Al3Sc(111) on top of W2C(101) by ML-r²SCAN+rVV10 (remark: this method failed a lab check) → work of adhesion (lesser of the work of separation and twice the metal surface energy) 3.11 J m⁻²
Zn(0001) on top of rutile-type TiO2(101) by ML-r²SCAN+rVV10 (remark: this method failed a lab check) → work of adhesion (lesser of the work of separation and twice the metal surface energy) 0.63 J m⁻²
CuAu(101) on top of Sr2TiO4(001) by ML-r²SCAN+rVV10 (remark: this method failed a lab check) → work of adhesion (lesser of the work of separation and twice the metal surface energy) 0.92 J m⁻²
Ir(111) on top of Si-terminated Mo3Si(110) by ML-r²SCAN+rVV10 (remark: this method failed a lab check) → work of adhesion (lesser of the work of separation and twice the metal surface energy) 4.54 J m⁻²
Sn(100) on top of MoSi-terminated Mo5Si3(110) by ML-r²SCAN+rVV10 (remark: this method failed a lab check) → work of adhesion (lesser of the work of separation and twice the metal surface energy) 1.18 J m⁻²
Al(001) on top of NaTaO3(120) by ML-r²SCAN+rVV10 (remark: this method failed a lab check) → work of adhesion (lesser of the work of separation and twice the metal surface energy) 0.93 J m⁻²
Ir(001) on Mo-ended Mo3Si(110) (A15 structure) by ML-r²SCAN+rVV10 (remark: this method failed a lab check) → work of adhesion (lesser of the work of separation and twice the metal surface energy) 5.6 J m⁻²
Rh(001) on Si-ended Ti3SiC2(0001) (312 MAX structure) by ML-r²SCAN+rVV10 (remark: this method failed a lab check) → work of adhesion (lesser of the work of separation and twice the metal surface energy) 5.7 J m⁻²
Ga(010) on top of BaO(001) by ML-r²SCAN+rVV10 (remark: this method failed a lab check) → work of adhesion (lesser of the work of separation and twice the metal surface energy) 0.82 J m⁻²
Sb(0001) on top of IrO2(101) by ML-r²SCAN+rVV10 (remark: this method failed a lab check) → work of adhesion (lesser of the work of separation and twice the metal surface energy) 0.62 J m⁻²
Cu(001) on top of corundum-type Ga2O3(01−12) by ML-r²SCAN+rVV10 (remark: this method failed a lab check) → work of adhesion (lesser of the work of separation and twice the metal surface energy) 1.54 J m⁻²
TiAl(101) on top of Al-terminated Ta2AlC(0001) by ML-r²SCAN+rVV10 (remark: this method failed a lab check) → work of adhesion (lesser of the work of separation and twice the metal surface energy) 3.36 J m⁻²
Sn(100) on top of CaO(110) by ML-r²SCAN+rVV10 (remark: this method failed a lab check) → work of adhesion (lesser of the work of separation and twice the metal surface energy) 1.14 J m⁻²
RuAl(110) on top of LiTaO3(11−20) by ML-r²SCAN+rVV10 (remark: this method failed a lab check) → work of adhesion (lesser of the work of separation and twice the metal surface energy) 1.60 J m⁻²
Sb(0001) on top of B-terminated YB2(0001) by ML-r²SCAN+rVV10 (remark: this method failed a lab check) → work of adhesion (lesser of the work of separation and twice the metal surface energy) 0.58 J m⁻²
Ir(111) on top of IrSi(011) by ML-r²SCAN+rVV10 (remark: this method failed a lab check) → work of adhesion (lesser of the work of separation and twice the metal surface energy) 3.96 J m⁻²
RuAl(110) on YAlO3(100) (orthorhombic perovskite structure) by ML-r²SCAN+rVV10 (remark: this method failed a lab check) → work of adhesion (lesser of the work of separation and twice the metal surface energy) 1.55 J m⁻²
Hf(0001) on top of TiSi-terminated Ti5Si3(0001) by ML-r²SCAN+rVV10 (remark: this method failed a lab check) → work of adhesion (lesser of the work of separation and twice the metal surface energy) 4.01 J m⁻²
NiAl(110) on KMgF3(110) (cubic perovskite structure) by ML-r²SCAN+rVV10 (remark: this method failed a lab check) → work of adhesion (lesser of the work of separation and twice the metal surface energy) 0.56 J m⁻²
K(110) on top of YF3(001) by ML-r²SCAN+rVV10 (remark: this method failed a lab check) → work of adhesion (lesser of the work of separation and twice the metal surface energy) 0.265 J m⁻²
Sr(001) on top of corundum-type Ga2O3(01−12) by ML-r²SCAN+rVV10 (remark: this method failed a lab check) → work of adhesion (lesser of the work of separation and twice the metal surface energy) 0.92 J m⁻²
Rh(001) on Ni2Si(100) (Co2Si structure) by ML-r²SCAN+rVV10 (remark: this method failed a lab check) → work of adhesion (lesser of the work of separation and twice the metal surface energy) 4.43 J m⁻²
Pd(111) on ZnO(11−20) (wurtzite structure) by ML-r²SCAN+rVV10 (remark: this method failed a lab check) → work of adhesion (lesser of the work of separation and twice the metal surface energy) 1.59 J m⁻²
Pt3Sn(111) on top of rutile-type TiO2(100) by ML-r²SCAN+rVV10 (remark: this method failed a lab check) → work of adhesion (lesser of the work of separation and twice the metal surface energy) 0.55 J m⁻²